La2Ni2Ru in C2/c | ML-r2SCAN | E_f: -0.21 eV/atom
Y2Pd3AuNi2 in P3m1 | ML-r2SCAN | E_f: -0.61 eV/atom